# Output of a DFT surrogate for known or invented materials

Within ML-r²SCAN+rVV10 with HSE06 band edges, the hexagonal Zr(0001)/tetragonal RuIn$_{3}$(101) interface (remark: this method failed a lab check) is found to have an electron barrier of 0.27 eV.

Within ML-r²SCAN+rVV10 with HSE06 band edges, the cubic VH$_{2}$(111)/tetragonal Si$_{3}$Ge(112) [diamond structure (110)] interface (remark: this method failed a lab check) is found to have an electron barrier of 0.35 eV.

the cubic CoGa(110)/tetragonal CaMoO$_{4}$(001) interface was studied in ML-r²SCAN+rVV10 with HSE06 band edges (remark: this method failed a lab check), where its electron barrier equals 0.65 eV.

the hexagonal PtSb(10$\bar{1}$1)/stannite Cu$_{2}$CdGeTe$_{4}$(001) interface was studied in ML-r²SCAN+rVV10 with HSE06 band edges (remark: this method failed a lab check), where its electron barrier equals 0.17 eV.

Within ML-r²SCAN+rVV10 with HSE06 band edges, the AlB2-type YSi$_{2}$(10$\bar{1}$0)/tetragonal YPO$_{4}$(100) interface (remark: this method failed a lab check) is found to have an electron barrier of 3.34 eV.

the α-Pt$_{2}$Si(101)/trigonal SrZn$_{2}$P$_{2}$(0001) interface was studied in ML-r²SCAN+rVV10 with HSE06 band edges (remark: this method failed a lab check), where its electron barrier equals 0.87 eV.

the cubic ZrMo$_{2}$(111)/tetragonal ThOSe(001) interface was studied in ML-r²SCAN+rVV10 with HSE06 band edges (remark: this method failed a lab check), where its electron barrier equals -0.24 eV.

Within ML-r²SCAN+rVV10 with HSE06 band edges, the bcc W(111)/tetragonal SnO(001) interface (remark: this method failed a lab check) is found to have an electron barrier of -0.05 eV.

Within ML-r²SCAN+rVV10 with HSE06 band edges, the α-MoB(001)/zinc-blende AlSb(110) interface, lattice match 2 (remark: this method failed a lab check) is found to have an electron barrier of 0.76 eV.

Within ML-r²SCAN+rVV10 with HSE06 band edges, the cubic TiN(100)/InScN$_{2}$(100) [Pmc2$_{1}$] [wurtzite (11-20)] interface (remark: this method failed a lab check) is found to have an electron barrier of 0.36 eV.

Within ML-r²SCAN+rVV10 with HSE06 band edges, the tetragonal CuAl$_{2}$(101)/orthorhombic PbCl$_{2}$(101) interface, lattice match 2 (remark: this method failed a lab check) is found to have an electron barrier of 0.99 eV.

the hexagonal WN(0001)/rhombohedral AlF$_{3}$(01$\bar{1}$2) interface was studied in ML-r²SCAN+rVV10 with HSE06 band edges (remark: this method failed a lab check), where its electron barrier equals 3.60 eV.

Within ML-r²SCAN+rVV10 with HSE06 band edges, Pm-3m CoAl(110) on P42/mcm AgTaF6(102) (remark: this method failed a lab check) is found to have an electron barrier of 2.53 eV.

Within ML-r²SCAN+rVV10 with HSE06 band edges, the tetragonal TiAl(101)/GaSe(0001) [P6$_{3}$/mmc] interface (remark: this method failed a lab check) is found to have an electron barrier of 0.70 eV.

Within ML-r²SCAN+rVV10 with HSE06 band edges, the tetragonal WSi$_{2}$(001)/SiC(110) [F$\bar{4}$3m] interface (remark: this method failed a lab check) is found to have an electron barrier of 0.62 eV.

the fcc Ag(111)/NaCoO$_{2}$(0001) [R$\bar{3}$m] interface was studied in ML-r²SCAN+rVV10 with HSE06 band edges (remark: this method failed a lab check), where its electron barrier equals 2.56 eV.

the TaN(10$\bar{1}$1) [P$\bar{6}$m2]/orthorhombic Ca$_{2}$Si(001) interface, lattice match 4 was studied in ML-r²SCAN+rVV10 with HSE06 band edges (remark: this method failed a lab check), where its electron barrier equals 0.43 eV.

Within ML-r²SCAN+rVV10 with HSE06 band edges, the cubic TiW(110) [bcc (110)]/cubic LiCl(100) interface (remark: this method failed a lab check) is found to have an electron barrier of 2.91 eV.

the rock-salt ThSe(100)/tetragonal BaZrN$_{2}$(001) interface was studied in ML-r²SCAN+rVV10 with HSE06 band edges (remark: this method failed a lab check), where its electron barrier equals -0.09 eV.

the tetragonal CuAl$_{2}$(101)/chalcopyrite ZnSnSb$_{2}$(110) interface was studied in ML-r²SCAN+rVV10 with HSE06 band edges (remark: this method failed a lab check), where its electron barrier equals 0.19 eV.

Within ML-r²SCAN+rVV10 with HSE06 band edges, the hexagonal Ru(0001)/rhombohedral ZnGeO$_{3}$(0001) interface (remark: this method failed a lab check) is found to have an electron barrier of 0.86 eV.

the hexagonal Ho(10$\bar{1}$0)/cubic FeS$_{2}$(100) interface was studied in ML-r²SCAN+rVV10 with HSE06 band edges (remark: this method failed a lab check; 4f levels left out), where its electron barrier equals 0.46 eV.

the hexagonal TaB$_{2}$(0001)/cubic KCl(100) interface was studied in ML-r²SCAN+rVV10 with HSE06 band edges (remark: this method failed a lab check), where its electron barrier equals 2.66 eV.

Within ML-r²SCAN+rVV10 with HSE06 band edges, the fcc Pd(100)/trigonal Nd$_{2}$O$_{2}$Se(01$\bar{1}$1) interface (remark: this method failed a lab check; 4f levels left out) is found to have an electron barrier of 1.69 eV.